These calculated values have been blurred a little, so none is exact

We ran approximate HSE06 hybrid DFT on C on O's site next to Ta on Hf's site in monoclinic HfO2 (space group P21/c) and found that its trap level Et − Ev (4+/3+) is 2.31 eV. When the In–Ti complex (In_{Ga}–Ti_{Ga}) in β-gallium oxide (space group C2/m) is calculated with approximate HSE06 hybrid DFT, the Eb (neutral pair from neutral constituents, energy released on pairing) is -0.35 eV. We ran approximate HSE06 hybrid DFT on the Al–F complex (Al_{Y}–F_{O}) in bixbyite yttrium oxide and found that its trap level Et − Ev (+/0) is 5.53 eV. We ran approximate HSE06 hybrid DFT on the Al–P complex (Al_{Si}–P_{Si}) in silicon-I and found that its Eb (EF at the CBM, energy released on pairing) is 0.81 eV. When In diffusing interstitially in calcium fluoride (CaF2) (space group Fm-3m) (fluorite-type, 1+ charge state) is calculated with approximate r2SCAN meta-GGA (remark: r2SCAN's barrier changed by -0.34 eV from the smaller supercell to the larger, so it may not be converged in the cell's size), the migration barrier in all three dimensions is 1.48 eV. We ran approximate r2SCAN meta-GGA on diffusion of the Zn_{Ta}-V_{Ta} complex in tantalum (Ta) (space group Im-3m) (bcc) and found that its migration barrier in all three dimensions is 0.92 eV. We ran approximate HSE06 hybrid DFT on the Ge–vacancy complex (Ge_{Si}–V_{Si}) in alpha-quartz silica (remark: Ge_Si–v_Si(-1) may not be converged; Ge_Si–v_Si can rearrange into a lower defect) and found that its Eb ((Ge_{Si}-V_{Si})[-] from Ge_{Si}[0] + V_{Si}[-], energy released on pairing) is 1.46 eV. When the Ga–Mg complex (Ga_{Hf}–Mg_{Hf}) in HZO (HfZrO4) (space group Pc) (modeled as an ordered alloy) is calculated with approximate HSE06 hybrid DFT (remark: the host may rearrange around Ga_Hf–Mg_Hf(+1); the host may rearrange around Mg_Hf(+1); a lower state of Mg_Hf(+1) may be missing), the Eb ((Ga_{Hf}-Mg_{Hf})[+] from Ga_{Hf}[0] + Mg_{Hf}[+], energy released on pairing) is 1.24 eV.